Properties predicted by machine learning for possibly hypothetical materials (not calculations)

formula; space group; case; theory; result
orthorhombic MgCaNi; Amm2, no. 38; (001) facet; ML-RPBE; adsorption energy of O by RPBE -1.90 eV
orthorhombic YFeSn; Pnma, no. 62; (101) facet; ML-r²SCAN; adsorption energy of Cl by r2SCAN -2.84 eV
triclinic MgS2O7 (magnesium pyrosulfate); P1, no. 1; (111) facet; an ML model of the study of adsorption in HSE06 (starting from r²SCAN+rVV10's structures); adsorption energy of O by HSE06 3.45 eV
hexagonal Li3Nb2V4N9; P63/mcm, no. 193; (11-20) facet; an ML model of the study of adsorption in HSE06 (starting from r²SCAN's structures); adsorption energy of H by HSE06 -1.04 eV
MnOCl; P21/m; (101) surface; ML-RPBE; adsorption energy of O by RPBE 2.91 eV
Hf4GeC2Bi; P-6m2; (0001) surface; ML-RPBE; adsorption energy of O by RPBE -2.71 eV
tetragonal La4AgTe3; I4/mmm, no. 139; (100) facet; ML-RPBE; adsorption energy of O by RPBE -1.80 eV
Y4Rh3In; P4/mmm; (201) surface; ML-r²SCAN; adsorption energy of O by r2SCAN -2.45 eV
tetragonal ScCdIn2; P4/mmm, no. 123; (110) facet; ML-r²SCAN; adsorption energy of CO by r2SCAN -1.32 eV
trigonal SmCsO2; P-3m1, no. 164; (01-11) facet; an ML model of the study of adsorption in HSE06 (starting from r²SCAN's structures); adsorption energy of H by HSE06 0.26 eV
rhombohedral AmBi3O6; R-3, no. 148; (11-20) facet; ML-r²SCAN; adsorption energy of CH3 by r2SCAN 0.81 eV
Nb8C21N3; P63/mmc; (0001) surface; ML-r²SCAN; adsorption energy of CO by r2SCAN -0.54 eV
tetragonal Mn6Ni16Si7; I4/mmm, no. 139; (103) facet; ML-r²SCAN; adsorption energy of OOH by r2SCAN 2.38 eV
tetragonal LiZn2InTe4; I-42m, no. 121; (102) facet; an ML model of the study of adsorption in HSE06 (starting from r²SCAN+rVV10's structures); adsorption energy of S by HSE06 0.49 eV
monoclinic C16H12CuN4O4; C2/c, no. 15; (31-4) facet; ML-r²SCAN; adsorption energy of N by r2SCAN 2.30 eV
Mg2Ga5Sn; P4/mmm; (001) surface; ML-r²SCAN; adsorption energy of H2O by r2SCAN -0.46 eV